ML estimates for possibly hypothetical materials:

We ran ML-r2SCAN+rVV10 on melt-quenched amorphous 62.6HfO2·25.7ZrO2·11.7Al2O3 (remark: a learned potential made the glass) and found that its Young's modulus of elasticity is 149 GPa.